Estimated by a model fitted to DFT

In on Hf's site next to interstitial Na in monoclinic HfO2 was studied in estimated HSE06 (remark: shallow levels aren't counted), where its location of ε(+1/0) above the valence band edge equals 0.33 eV.

Cl on the Si sublattice next to a single Sc atom replacing Si in 4H-SiC was studied in estimated HSE06 (remark: shallow levels aren't counted), where its (0/-1) level measured from the valence band maximum equals 2.44 eV.

Within estimated HSE06, the Ta_Ga-Na_i pair in wurtzite GaN (remark: shallow levels aren't counted) is found to have a thermodynamic charge transition level (+3/+2) from the valence band of 1.99 eV.